KNaMo3O10 (Pnma), neutral Na vacancy defect, Na-rich growth conditions
functional: ML-r²SCAN
E_form: 5.82 eV

LuZr15O12N13 (R3), neutral N vacancy, N-rich
functional: ML-r²SCAN
E_form: 2.68 eV

Ba2Co9O14 (R-3), neutral Co vacancy defect, Co-rich growth conditions
functional: ML-r2SCAN+U
E_form: 3.04 eV

HfIr2 (Cmcm), neutral Ir vacancy defect, Ir-rich growth conditions
functional: ML-r²SCAN
E_form: 1.86 eV

ScAlSi (P6_3/mmc), neutral Sc vacancy defect, Sc-rich growth conditions
functional: ML-r²SCAN
E_form: 2.18 eV

YIn3N4 (Pnma), neutral N vacancy defect, N-rich growth conditions
functional: ML-r²SCAN
E_form: 0.81 eV

TePt2B (P6_222), neutral B vacancy defect, B-rich growth conditions
functional: ML-r²SCAN
E_form: -0.15 eV

C5H7NO (P2_1/c), neutral O vacancy defect, O-rich growth conditions
functional: ML-r²SCAN
E_form: 3.17 eV

NaSr5GeS5 (P-1), neutral S vacancy defect, S-rich growth conditions
functional: ML-r²SCAN
E_form: 5.09 eV

CaTi12Ga2Cu7 (P-4m2), neutral Ca vacancy, Ca-rich
functional: ML-r²SCAN
E_form: 2.20 eV

AgNiSi3 (I4mm), neutral Ni vacancy defect, Ni-rich growth conditions
functional: ML-r²SCAN
E_form: 2.17 eV

KNa3Rh2O6 (C2/m), neutral O vacancy, O-rich
functional: ML-r²SCAN
E_form: 2.94 eV

Mg5OS4 (I-4m2), neutral S vacancy defect, S-rich growth conditions
functional: ML-r²SCAN
E_form: 4.85 eV

KTaTeO6 (P4_122), neutral O vacancy defect, O-rich growth conditions
functional: ML-HSE06
E_form: 2.40 eV

MgMoSi2O6 (C2/c), neutral O vacancy, O-rich
functional: ML-r2SCAN+U
E_form: 5.76 eV

As2Te2S (R-3m), neutral S vacancy, S-rich
functional: ML-r2SCAN+rVV10
E_form: 1.63 eV

PbSiO3 (R-3), neutral O vacancy defect, O-rich growth conditions
functional: ML-r²SCAN
E_form: 5.26 eV

Al4Fe6Ge5O25 (Cc), neutral Fe vacancy defect, Fe-rich growth conditions
functional: ML-r²SCAN
E_form: 7.42 eV

Hg4OS3 (P3121), neutral Hg vacancy, Hg-rich
functional: ML-r²SCAN
E_form: 2.00 eV

GaAs (Pbca), neutral As vacancy defect, As-rich growth conditions
functional: ML-r²SCAN
E_form: 3.34 eV

Sb4Te3O3 (Pmc2_1), neutral O vacancy defect, O-rich growth conditions
functional: ML-r2SCAN+rVV10
E_form: 2.80 eV

CrSi2N4 (Fd-3m), neutral N vacancy, N-rich
functional: ML-r²SCAN
E_form: 2.30 eV

InCo3Sn3Mo9NO3 (Pm-3m), neutral N vacancy defect, N-rich growth conditions
functional: ML-r²SCAN
E_form: 1.78 eV

Ba2Au2Bi2O (P63/mmc), neutral Au vacancy, Au-rich
functional: ML-r2SCAN+rVV10
E_form: 0.54 eV